crystal & functional & remark & E$_c$ − E$_F$ at the interface [eV] \\
\hline
1L-MoSSe (S side down) in contact with Pb(100) & ML-r2SCAN+rVV10 with HSE06 band edges & this method failed a lab check & 0.3 \\
1L-SnO in contact with NbC(100) & ML-r2SCAN+rVV10 with HSE06 band edges & this method failed a lab check & 1.3 \\